Neural-network predictions for materials that may not exist (not calculations).

- lithium tetrathiophosphate [P4̄3n], migration of the Li interstitial, ion charge: 1, path: the easiest: ML-r²SCAN on a learned potential's paths migration energy 0.33 eV
- Ta₂AlAs [P6₃/mmc], V_Al migration, path: the easiest: ML-r²SCAN on a learned potential's paths migration energy 1.04 eV